Approximate values: calculated results with some random noise added.

Result for the Be_B-As_B associate in cubic boron monoarsenide, approximate HSE06 level, binding energy (positive if they attract) (between neutral defects): 1.89 eV.
This section concerns the Cl_Se-Al_Zn associate in sphalerite zinc monoselenide (remark: the host may rearrange around Al_Zn–Cl_Se(0)), whose binding energy (positive if they attract) (between neutral defects) in approximate HSE06 is 0.29 eV.
Result for Na on Ca's site next to a vacancy of F in CaF2 (Fm-3m), approximate HSE06 level, binding energy (positive if they attract) (between neutral defects): about 7.40 eV.
Entry for the Mg_Si-Cl_C associate in 4H-carborundum: approximate HSE06 binding energy (positive if they attract) (between neutral defects) = about 5.7 eV.
At the approximate HSE06 level, the binding energy (positive if they attract) (between neutral defects) for Mg on Hf's site next to Y on Hf's site in HfO2 (Pca21) (remark: the host may rearrange around Mg_Hf(0)) is 1.08 eV.
What does approximate HSE06 give for the binding energy (positive if they attract) (between neutral defects) of the Li_Ga-Al_Ga associate in wurtzite gallium mononitride? -0.2 eV.
For the Vac_Ga-Li_Zn associate in monoclinic indium gallium zinc oxide (InGaZnO₄) (P2/m, ordered arrangement of the alloy atoms) (remark: Li_Zn–v_Ga(0) can rearrange into a lower defect; Li_Zn–v_Ga can rearrange into a lower defect; the host may rearrange around v_Ga(0); v_Ga can rearrange into a lower defect), the binding energy (positive if they attract) (between neutral defects) at the approximate HSE06 level of theory is 0.9 eV.
Density functional theory with approximate HSE06 puts the binding energy (positive if they attract) (between neutral defects) for the Hᵢ-In_Ga associate in wurtzite gallium mononitride at 0.41 eV.
Within approximate HSE06, the binding energy (positive if they attract) (between neutral defects) for the Ta_Sn-F_O associate in tetragonal rutile tin(IV) oxide comes to about -1.12 eV.
In the case of the Oᵢ-O_C associate in 4H-carborundum (P6₃mc), the binding energy (positive if they attract) (between neutral defects) from approximate HSE06 is 4.7 eV.
Our approximate HSE06 estimate of the binding energy (positive if they attract) (between neutral defects) for the Si_Ga-O_N associate in hexagonal gallium mononitride is -0.4 eV.
For Hf on Si's site next to interstitial F in α-quartz SiO2 (P3221) (remark: the host may rearrange around Hf_Si–F_i(0); Hf_Si–F_i can rearrange into a lower defect; F_i can rearrange into a lower defect), we find the approximate HSE06 binding energy (positive if they attract) (between neutral defects) to be about 0.6 eV.
In this work, the binding energy (positive if they attract) (between neutral defects) for the O_N-C_N associate in orthorhombic disilicon dinitride oxide (Si₂N₂O) (Cmc2₁) (remark: C_N–O_N(0) has rearranged away from the named sites) at the approximate HSE06 level is 3.66 eV.
[approximate HSE06] The binding energy (positive if they attract) (between neutral defects) for Ge on Si's site next to interstitial O in beta-Si3N4 (P63/m) is 0.14 eV.
In the approximate HSE06 description of the Te_Si-Bi_Si associate in diamond cubic elemental silicon, the binding energy (positive if they attract) (between neutral defects) is 0.48 eV.
